Values estimated by a neural network for materials that may not exist (not simulated directly)

Task: estimate the ML-r²SCAN+rVV10 result for SnIr₂Ba₂Si (space group Pmm2).
Answer: ε″ (interband, 0.5 eV) 20.0

Q: What does ML-r²SCAN give for Ir₆MoSn (space group P4/mmm)?
A: The Im(ε) at 633 nm is 46.8.